Surrogate-model predictions

compound; functional; remark; W_sep [J m-2]
Fm-3m Co2MnSi(110) on R-3m Ba3V2O8(01-12); ML-predicted r2SCAN+rVV10; this method failed a lab check: work of separation; 0.8
TiSi2(111) (Fddd)/hexagonal Zr5Al3C(10-10) stack; ML-predicted r2SCAN+rVV10; -; 2.9
F-43m CdS(110) on P63/mmc K3P(10-10); ML-predicted r2SCAN+rVV10; -; 0.6
TiSi2(021) (Cmcm)/hexagonal Tb(10-10) stack; ML-predicted r2SCAN+rVV10; -; 3.2
tetragonal CuAu(001)/rhombohedral RbHoO2(0001) stack; ML-predicted r2SCAN+rVV10; this method failed a lab check: work of separation; 0.5
rutile IrO2(100)/orthorhombic BaH2(100) stack; ML-predicted r2SCAN+rVV10; this method failed a lab check: work of separation; 3
fluorite-type DyH2(111)/palmierite-type Ba3V2O8(0001) stack; ML-predicted r2SCAN+rVV10; this method failed a lab check: work of separation; 0.4
cubic SrHg(100)/cubic Li2S(110) stack; ML-predicted r2SCAN+rVV10; this method failed a lab check: work of separation; 0.8
hexagonal Sc5Ge3(0001)/hexagonal Zn(0001) stack; ML-predicted r2SCAN+rVV10; -; 2.2
cubic CsCl(110)/rhombohedral RbHoS2(10-14) stack; ML-predicted r2SCAN+rVV10; -; 0.4
cubic CdSe(110)/cubic Li2Se(110) stack; ML-predicted r2SCAN+rVV10; -; 1
L21 Co2MnGe(110)/hexagonal Ti(0001) stack; ML-predicted r2SCAN+rVV10; -; 4.9
Pm-3m CsCl(110) on P-3m1 La2O3(01-11); ML-predicted r2SCAN+rVV10; -; 0.4
Ti(0001) on N-ended Ta2N(11−21) (ε-Fe2N structure); ML-predicted r2SCAN+rVV10; this method has passed no lab check, and failed one on pairs that react; 4.5
hexagonal TiB2(10-11)/hexagonal Cd(0001) stack; ML-predicted r2SCAN+rVV10; -; 1.6
Pm-3m PdCu3(100) on I222 Ag2BaSnSe4(001); ML-predicted r2SCAN+rVV10; this method failed a lab check: work of separation; 1.6
hexagonal TaSi2(0001)/hexagonal Nb2AlC(0001) stack; ML-predicted r2SCAN+rVV10; -; 5.2
cubic Ir(110)/rhombohedral RbSmO2(10-14) stack; ML-predicted r2SCAN+rVV10; this method failed a lab check: work of separation; 1.6
C2/c LuNbO4(010) on I222 Ag2BaSnS4(001); ML-predicted r2SCAN+rVV10; -; 0.5
orthorhombic Ir2Si(001)/cubic ScSe(100) stack; ML-predicted r2SCAN+rVV10; -; 2.8
rhombohedral LaCuO3(11-20)/cubic LaSb(100) stack; ML-predicted r2SCAN+rVV10; -; 2.2
TiAl(101) in contact with SnO2(110); ML-predicted r2SCAN+rVV10; this method failed a lab check: a work of adhesion's change between two substrates; 2.9
tetragonal CuAl2(110)/orthorhombic Cu2GeTe3(010) stack; ML-predicted r2SCAN+rVV10; -; 1
Pm-3m PdCu3(100) on I-4 Cu2ZnGeTe4(001); ML-predicted r2SCAN+rVV10; this method failed a lab check: work of separation; 1.9
L12 ScRh3(111)/hexagonal MoN(11-20) stack; ML-predicted r2SCAN+rVV10; -; 4.4
cubic LuMg(100)/orthorhombic Ag3Sn(001) stack; ML-predicted r2SCAN+rVV10; -; 2.6
WC-type ZrTe(10-11)/cubic RbCaF3(110) stack; ML-predicted r2SCAN+rVV10; this method failed a lab check: work of separation; 1
orthorhombic Nb2B3(010)/cubic CoSi2(110) stack; ML-predicted r2SCAN+rVV10; -; 4.3
Sb(0001) in contact with Ti2N(111); ML-predicted r2SCAN+rVV10; this method has passed no lab check, and failed one on pairs that react; 1.5
cubic BaSnO3(110)/tetragonal AlInP2(112) [zincblende (110)] stack; ML-predicted r2SCAN+rVV10; -; 1.8
B2 ErMg(110)/cubic Laves phase YPt2(111) stack; ML-predicted r2SCAN+rVV10; -; 3.4
Pm-3m PbTiO3(100) on I-42d CuGaS2(110); ML-predicted r2SCAN+rVV10; -; 0.8